Estimates for ideal, clean interfaces

[ML-estimated r2SCAN+rVV10] cubic Cu3TaSe4 (100)/aragonite-type LaBO3 (100) interface: work of interfacial separation = 0.7 J m⁻²